However they are worded, all statements below give machine-learned estimates of the named method's results, not calculations or measurements. Some random noise has been added.

Property: neutral-pair binding energy (positive when the pair is more stable than its separate neutral parts); system: Ba at a site normally held by Si immediately neighbouring a substitutional Ba atom in Si (Fd-3m); ML-predicted HSE06 value: 2.73 eV.
Turning to Si-ended La2SiO5(010) (X1 oxyorthosilicate structure) covered first with B at 1/2 monolayer coverage and then with Rh(111) (remark: not checked against measurements), the ML-predicted r2SCAN work of separation (relaxed separated slabs minus the joined interface, per unit area, with the impurity on its preferred side) amounts to 1.4 J/m2.
With ML-predicted r2SCAN, the interface segregation energy for the Na interstitial at the junction of amorphous SnO2 and Si(001) (remark: an idealized interface; a learned potential made the glass) is -4.2 eV.
We consider an extra Ni atom between lattice sites paired with an extra Mo atom between lattice sites at nearest-neighbour distance in monoclinic HfO2, for which the ML-predicted HSE06 neutral-state binding energy is about 0.5 eV.
ML-predicted HSE06 predicts the complex binding energy (sum of the two neutral formation energies minus that of the neutral pair) for a complex of one Re atom in place of a host Ge atom and the Hf_i defect at nearest-neighbour separation in SiGe, ordered as zinc blende (the real alloy is random) to be 2.08 eV.
Within ML-predicted HSE06, the neutral complex binding energy for SiGe, ordered as zinc blende (the real alloy is random) with the Sb-on-Ge substitution sitting right next to an interstitial Ta atom comes to 0.47 eV.
Within ML-predicted HSE06, the neutral binding energy (referenced to the two isolated neutral defects, positive if pairing is favoured) for a pair of adjacent defects in zinc-blende CdTe comprising an extra Ag atom between lattice sites and interstitial Ta comes to about 0.9 eV.
With ML-predicted r2SCAN+rVV10, the relaxed separation energy per unit area for an overlayer of Al(001) on B-ended AlB2(0001) (aluminium diboride structure) with an amount of N equivalent to 0.27 ML at the buried interface (remark: this method has passed no lab check, and failed one on pairs that react) is 2.2 J/m2.
The short answer is that the ML-predicted HSE06 pair binding energy (neutral charge states, negative if unbound) for the nearest-neighbour configuration of Ca on the C sublattice and Ru at an interstitial site in C (Fd-3m) is 7.9 eV.
Turning to one Cu atom in an interstitial position held at a vacancy with four Be on neighbouring lattice sites in silicon (remark: all defects neutral), the ML-predicted HSE06 interstitial-to-cluster binding energy amounts to about 2.02 eV.
For Bi(0001) bonded to B-type pentoxide-type Nb2O5(111) with 2.0e14 atoms/cm² of H in between (remark: this method failed a lab check: a work of adhesion's change between two substrates), the relaxed adhesion energy (work per area to split the interface, minimized over which surface keeps the impurity) at the ML-predicted r2SCAN+rVV10 level of theory is about 0.28 J/m2.
The ML-predicted HSE06 result for the interstitial-to-cluster binding energy of the C_i defect bound to a vacancy with three Sn on neighbouring lattice sites in Ge (remark: all defects neutral) is 4.04 eV.
